Learned estimates of DFT results for possibly hypothetical materials (not simulated directly)

Pm-3m HoTl(110) on Pmn21 Cu2CdSiSe4(010) by ML-r²SCAN+rVV10 => shortest film–substrate distance 2.67 Å
cubic Na2Se(110)/orthorhombic W2C(111) interface by ML-r²SCAN+rVV10 => shortest film–substrate distance 2.45 Å
Pa-3 RuS2(100) on Pnma MoO3(100) by ML-r²SCAN+rVV10 => shortest film–substrate distance 2.15 Å
cubic Al(111)/tetragonal Zr3GeO8(001) interface by ML-r²SCAN+rVV10 => shortest film–substrate distance 1.83 Å
tetragonal MgH2(100)/tetragonal Ba3In2O6(001) interface by ML-r²SCAN+rVV10 => shortest film–substrate distance 1.96 Å
trigonal Li2ZrF6(10-11)/tetragonal Ca2ZnN2(110) interface by ML-r²SCAN+rVV10 => shortest film–substrate distance 2.11 Å
cubic LiI(100)/cubic SrMg(110) interface by ML-r²SCAN+rVV10 => shortest film–substrate distance 2.97 Å
orthorhombic SrIn2O4(100)/cubic BeTe(110) interface by ML-r²SCAN+rVV10 => shortest film–substrate distance 1.49 Å